Q: What does ML-r²SCAN give for PtPdBr6 (I4/mmm) (at 300 K)?
A: The median velocity of the phonons responsible for heat conduction is 1.33 km s⁻¹.

Task: estimate the ML-r²SCAN+rVV10 result for tetragonal Sr4SnTe5 (No. 79) (at T = 300 K).
Answer: median velocity of the phonons responsible for heat conduction 1.66 km s⁻¹